Br12 Ca2 Cu2 Fe1 Te1 [Cc, No. 9]
functional: ML-r²SCAN
hole density of states mass: 7 m_e

Mo1 Ni1 O4 [Cmmm, No. 65], at T = 300 K
functional: ML-r2SCAN+U
heat capacity weighted anharmonic linewidth percent of frequency: 2.8